Estimated by a model fitted to DFT

body-centered cubic tungsten(110) on cesium germanium iodide (112̄0); ML-estimated r2SCAN+rVV10 (remark: this method failed a lab check: work of separation); work per unit area to separate the interface into two free surfaces: 1.4 J m⁻²